Predictions of a model fitted to DFT for real and hypothetical materials (not calculations):

We ran ML-DFT-r2SCAN on BaLaCuO4 (space group I4mm) and found that its maximum local spin magnetic moment μ_spin within a sphere is 0.7 μ_B.
We ran ML-r2SCAN+rVV10 on Y3NiAlSe7 (space group P63) and found that its maximum local spin magnetic moment μ_spin within a sphere is 1.4 μ_B.